These calculated values have been blurred a little, so none is exact

| Formula | Space group | Case | Method | Remark | Binding energy for S_O(0) + Cu_i(-1) → S_O–Cu_i(-1) [eV] |
|---|---|---|---|---|---|
| monoclinic HfO2 | P21/c | complex of one Cu atom in an interstitial position and substitutional S on the O site at nearest-neighbour separation | approximate HSE06 | a level of S_O–Cu_i may be missing | 1.44 |